Crystal, Space group, Functional, Remark, Result
Ba2TeSe, R-3m, ML-r²SCAN, without LO-TO splitting, maximum zone-center phonon frequency (no LO-TO splitting) 131 cm⁻¹
La1 O8 Tl1 W2, No. 147, ML-r²SCAN, -, estimated Eg 4.25 eV